ML estimates for real and hypothetical materials (not simulated directly)

amorphous Si0.71Ba0.21Ti0.08O1.79 by ML-r2SCAN+rVV10 (remark: a learned potential made the glass) => formation energy -3.09 eV/atom